# Surrogate-model predictions for possibly hypothetical materials

[ML-r²SCAN+rVV10] C10H6Cl4GaNSe2 in P-1: effective mass of holes = 4.7 m_0
[ML-r²SCAN with HSE06 band edges] HfN on a ZnSe (110) substrate (remark: this method failed a lab check): Schottky barrier Φn = 0.75 eV
[ML-r²SCAN] a-TiCaAlOxNy (Ti:Ca:Al = 50:36:14, O:N = 50:50) (remark: a learned potential made the glass): low-frequency dielectric constant = 19.6
[ML-r²SCAN] orthorhombic CsAgGe2TeO7 in P2221, No. 17: electronic part of the relative permittivity at the r²SCAN level = 3.36
[ML-r²SCAN] Nb2GaC in P63/mmc, Nb and Ga on each other's sites, charge: 0: defect formation energy E_form of a closely spaced antisite pair = 3.65 eV
[ML-r²SCAN] (100)-oriented orthorhombic ScIn2 surface in Cmmm, No. 65: surface energy per unit area = 1.00 J m-2
[ML-HSE] monoclinic C7H7Br2N in P21/c, No. 14: estimated energy band gap = 4.03 eV
[ML-r²SCAN] triclinic Sr5GdYAl(SbO3)6 in P1, No. 1: enthalpy of formation = -2.47 eV per atom
[ML-r²SCAN] La2PtN4Ga3 in P-4m2: bulk modulus B0 = 147 GPa
[ML-r²SCAN] NaSb3O8 in C2/c: electronic part of the relative permittivity at the r²SCAN level = 3.72
[ML-r²SCAN] C10H18CuN6S2 in P-1: mean κ_lat at 300 K with no phonon–isotope scattering (r2SCAN phonon BTE) = 1.24 W/m-K
[ML-r²SCAN and r²SCAN+rVV10] monoclinic Ce2CdI6 in P21/m, No. 11: static dielectric constant κ = 11.5
[ML-r²SCAN] TiMn2P2 in P-3m1: bulk modulus B0 = 93 GPa
[ML-r²SCAN+rVV10 with HSE06 band edges] P-3m1 CaCd2Sb2(0001) on Fddd Ag2SO4(001): Ev(CaCd2Sb2) - Ev(Ag2SO4) = 2.11 eV
[ML-r²SCAN] tetragonal Re5Al8 in I4/mmm, No. 139: Drude plasma frequency = 2.92 eV
[an ML model of a dielectric-dependent hybrid + SOC] SrxPb1−xSnO3 (x = 0.5)/SrSnO3 heterostructure, strained to SrTiO3 (001) (remark: this method failed a lab check): Ec(SrSnO3) - Ec(Sr0.5Pb0.5SnO3) = -0.08 eV